Neural-network predictions

Task: estimate the ML-r²SCAN result for potassium dihydrogen orthovanadate (P3m1, #156).
Answer: predicted band gap volume deformation potential -0.07 eV

Q: What does ML-r²SCAN give for N₂S₄O₂ (P1̄, #2)?
A: The predicted band gap volume deformation potential is 2.05 eV.

Task: estimate the ML-r2SCAN+rVV10 result for Li₂SiSe₃ (P1̄, #2).
Answer: predicted band gap volume deformation potential 1.02 eV

Task: estimate the ML-r2SCAN+U result for Sr₃ZnO₄ (R3̄c, #167).
Answer: predicted band gap volume deformation potential -3.10 eV